Estimates from a network trained on simulations for materials that may not exist.

Within ML-r2SCAN+rVV10, a-Te0.51Ga0.18Zn0.19Ge0.12O1.72 (remark: a learned potential made the glass) is found to have a material density of 5.3 g/cm³.
a-W0.43Sn0.12Al0.07O0.38 was studied in ML-r2SCAN (remark: a learned potential made the glass), where its material density equals 11.4 g/cm³.
Within ML-r2SCAN+rVV10, a-Ge0.31As0.25Se0.44 (remark: a learned potential made the glass) is found to have a material density of 4.6 g/cm³.
a-La0.57Ti0.29Ba0.08Zr0.06O1.64 was studied in ML-r2SCAN+rVV10 (remark: a learned potential made the glass), where its material density equals 5.6 g/cm³.
Fe0.66Co0.25B0.09 amorphous alloy was studied in ML-r2SCAN (remark: a learned potential made the glass), where its material density equals 7.8 g/cm³.
a-Ta0.5Zn0.45B0.05O1.77 was studied in ML-r2SCAN+rVV10 (remark: a learned potential made the glass), where its material density equals 7.0 g/cm³.
Within ML-r2SCAN+rVV10, a-B0.37La0.35Si0.28O1.64 (remark: a learned potential made the glass) is found to have a material density of 4.1 g/cm³.
a-In0.63Si0.19Te0.18O1.69 was studied in ML-r2SCAN+rVV10 (remark: a learned potential made the glass), where its material density equals 5.8 g/cm³.